Q: What does ML-HSE06+SOC give for Zn$_{0.0625}$Mg$_{0.9375}$S$_{0.6875}$Se$_{0.3125}$/Ge, strained to GaAs (001) (remark: this method failed a lab check)?
A: The hole barrier from the first layer into the second is -2.38 eV.

Task: estimate the ML-HSE06+SOC result for In0.875Ga0.125As0.8125P0.1875/In0.4375Al0.4375Ga0.125As0.875P0.125 on In0.5625Ga0.4375As(001) (remark: this method failed a lab check).
Answer: hole barrier from the first layer into the second 0.24 eV

Task: estimate the ML-HSE06+SOC result for AlAs0.875P0.125/Hg0.5Cd0.5Se on InP(001) (remark: this method failed a lab check).
Answer: hole barrier from the first layer into the second -0.01 eV

Task: estimate the ML-HSE06+SOC result for Ga$_{0.25}$In$_{0.75}$As/Ga$_{0.5}$In$_{0.5}$P, strained to GaAs$_{0.125}$Sb$_{0.875}$ (001) (remark: this method failed a lab check).
Answer: hole barrier from the first layer into the second 0.12 eV

Q: What does ML-HSE06+SOC give for Cd$_{0.75}$Zn$_{0.25}$Se/Ga$_{0.9375}$Al$_{0.0625}$As, strained to GaSb (001) (remark: this method failed a lab check)?
A: The hole barrier from the first layer into the second is -1.00 eV.

Q: What does ML-HSE06+SOC give for Al$_{0.75}$Ga$_{0.25}$As$_{0.6875}$Sb$_{0.3125}$/In$_{0.25}$Al$_{0.5625}$Ga$_{0.1875}$As, strained to GaAs (001) (remark: this method failed a lab check)?
A: The hole barrier from the first layer into the second is 0.38 eV.

Q: What does ML-HSE06+SOC give for GaAs0.125P0.625Sb0.25/In0.3125Al0.5625Ga0.125Sb on GaAs0.5625P0.4375(110) (remark: this method failed a lab check)?
A: The hole barrier from the first layer into the second is -0.96 eV.

Q: What does ML-HSE06+SOC give for Ga$_{0.6875}$In$_{0.3125}$As/Ge, strained to GaAs (110) (remark: this method failed a lab check)?
A: The hole barrier from the first layer into the second is -0.40 eV.

Task: estimate the ML-HSE06+SOC result for AlAs/GaSb$_{0.25}$P$_{0.75}$, strained to In$_{0.4375}$Ga$_{0.5625}$P (001) (remark: this method failed a lab check).
Answer: hole barrier from the first layer into the second -0.64 eV

Task: estimate the ML-HSE06+SOC result for Si0.9375Ge0.0625/In0.0625Al0.9375As on Si0.125Ge0.875(001) (remark: this method failed a lab check).
Answer: hole barrier from the first layer into the second 0.40 eV

Task: estimate the ML-HSE06+SOC result for Al$_{0.5625}$Ga$_{0.4375}$As$_{0.4375}$Sb$_{0.5625}$/Mg$_{0.6875}$Cd$_{0.3125}$S, strained to Ge (110) (remark: this method failed a lab check).
Answer: hole barrier from the first layer into the second 2.54 eV

Q: What does ML-HSE06+SOC give for InAs/AlSb$_{0.75}$As$_{0.25}$, strained to ZnTe (110) (remark: this method failed a lab check)?
A: The hole barrier from the first layer into the second is -0.11 eV.

Task: estimate the ML-HSE06+SOC result for GaAs/In0.375Ga0.625As on AlP(110) (remark: this method failed a lab check).
Answer: hole barrier from the first layer into the second -0.19 eV

Q: What does ML-HSE06+SOC give for Ge$_{0.96875}$Si$_{0.03125}$/ZnTe$_{0.4375}$Se$_{0.5625}$, strained to GaAs (001) (remark: this method failed a lab check)?
A: The hole barrier from the first layer into the second is 0.85 eV.

Task: estimate the ML-HSE06+SOC result for Zn0.4375Cd0.5625Se/In0.8125Ga0.1875As0.5P0.5 on Zn0.5625Cd0.4375Se(001) (remark: this method failed a lab check).
Answer: hole barrier from the first layer into the second -0.63 eV

Task: estimate the ML-HSE06+SOC result for In0.5Ga0.5As0.875Sb0.125/In0.6875Ga0.3125As0.25P0.75 on In0.375Al0.625As(001) (remark: this method failed a lab check).
Answer: hole barrier from the first layer into the second 0.52 eV

Task: estimate the ML-HSE06+SOC result for Mg$_{0.9375}$Hg$_{0.0625}$Te/Al$_{0.375}$In$_{0.625}$Sb, strained to GaSb (001) (remark: this method failed a lab check).
Answer: hole barrier from the first layer into the second -1.31 eV

Task: estimate the ML-HSE06+SOC result for Al$_{0.125}$In$_{0.875}$As/Ga$_{0.0625}$In$_{0.9375}$P, strained to GaSb (001) (remark: this method failed a lab check).
Answer: hole barrier from the first layer into the second 0.17 eV

Q: What does ML-HSE06+SOC give for CdS0.875Se0.125/InAs on GaSb(001) (remark: this method failed a lab check)?
A: The hole barrier from the first layer into the second is -1.08 eV.

Q: What does ML-HSE06+SOC give for In$_{0.125}$Ga$_{0.875}$As$_{0.125}$Sb$_{0.875}$/InP, strained to InP (001) (remark: this method failed a lab check)?
A: The hole barrier from the first layer into the second is 1.23 eV.

Task: estimate the ML-HSE06+SOC result for Al$_{0.625}$In$_{0.375}$N/Ga$_{0.125}$Al$_{0.875}$N, strained to AlN (0001) (remark: this method failed a lab check).
Answer: hole barrier from the first layer into the second 0.88 eV

Task: estimate the ML-HSE06+SOC result for GaAs0.875P0.125/InAs0.9375Sb0.0625 on GaAs0.25P0.75(001) (remark: this method failed a lab check).
Answer: hole barrier from the first layer into the second -0.55 eV

Q: What does ML-HSE06+SOC give for Ga$_{0.8125}$Al$_{0.1875}$N/Ga$_{0.75}$In$_{0.25}$N, strained to Mg$_{0.25}$Zn$_{0.75}$O (10$\bar{1}$0) (remark: this method failed a lab check)?
A: The hole barrier from the first layer into the second is -0.29 eV.

Q: What does ML-HSE06+SOC give for GaSb/Al$_{0.5625}$Ga$_{0.4375}$As$_{0.4375}$Sb$_{0.5625}$, strained to GaSb (001) (remark: this method failed a lab check)?
A: The hole barrier from the first layer into the second is 0.35 eV.

Q: What does ML-HSE06+SOC give for Hg$_{0.0625}$Zn$_{0.9375}$Se$_{0.75}$Te$_{0.25}$/Al$_{0.5625}$Ga$_{0.4375}$As$_{0.3125}$Sb$_{0.6875}$, strained to InAs (001) (remark: this method failed a lab check)?
A: The hole barrier from the first layer into the second is -0.64 eV.

Task: estimate the ML-HSE06+SOC result for GaP$_{0.5}$As$_{0.5}$/In$_{0.125}$Al$_{0.875}$As$_{0.6875}$Sb$_{0.3125}$, strained to GaAs (110) (remark: this method failed a lab check).
Answer: hole barrier from the first layer into the second -0.35 eV

Q: What does ML-HSE06+SOC give for GaP/Ga$_{0.1875}$Al$_{0.8125}$P, strained to Al$_{0.5625}$Ga$_{0.4375}$P (001) (remark: this method failed a lab check)?
A: The hole barrier from the first layer into the second is 0.50 eV.

Q: What does ML-HSE06+SOC give for Ge/GaSb$_{0.25}$As$_{0.75}$, strained to In$_{0.625}$Ga$_{0.375}$P (001) (remark: this method failed a lab check)?
A: The hole barrier from the first layer into the second is 0.28 eV.

Task: estimate the ML-HSE06+SOC result for ZnO/Al0.25Ga0.75N on ZnO(0001) (remark: this method failed a lab check).
Answer: hole barrier from the first layer into the second 0.17 eV

Q: What does ML-HSE06+SOC give for GaSb$_{0.625}$As$_{0.375}$/In$_{0.1875}$Al$_{0.8125}$As$_{0.125}$Sb$_{0.875}$, strained to InAs (001) (remark: this method failed a lab check)?
A: The hole barrier from the first layer into the second is 0.28 eV.

Task: estimate the ML-HSE06+SOC result for In0.1875Al0.8125As0.125P0.875/Al0.4375Ga0.5625As on GaAs(001) (remark: this method failed a lab check).
Answer: hole barrier from the first layer into the second -0.56 eV

Q: What does ML-HSE06+SOC give for AlAs/ZnTe$_{0.3125}$S$_{0.6875}$, strained to GaAs (001) (remark: this method failed a lab check)?
A: The hole barrier from the first layer into the second is 0.10 eV.